Rough figures, taken from calculations and perturbed at random

| Formula | Case | Functional | Remark | Result |
|---|---|---|---|---|
| α-Al2O3 | substitutional Y on the Al sublattice paired with Zn substituting for Al | approximate HSE06 | - | transition level above valence band (+1/0) 1.21 eV |
| 4H-SiC | N on C's site next to a vacancy of Si | approximate HSE06 | N_C–v_Si can rearrange into a lower defect | -1/-2 ionization level above the VBM 1.94 eV |
| polar orthorhombic HfO2 | La on Hf's site | approximate HSE06 | the host may rearrange around La_Hf(+1) | +1/0 level relative to the VBM 0.71 eV |